ML-r2SCAN meta-GGA predicts that Mg15Sc6Sn3Hg6Au13 (P-6m2) has a volume of 20.1 Å³/atom.
ML-r2SCAN meta-GGA gives BaCaSn6Se4S4 (Cmmm) a permittivity at 633 nm (ε2) of 12.6.
ML-r2SCAN+rVV10 predicts that CuInSi2P4 (I4/m) has a gap slope with pressure of -9 meV/GPa.
ML-r2SCAN with HSE06 band edges gives FePt on GaN(000-1) (remark: this method failed a lab check) a hole barrier of 1.87 eV.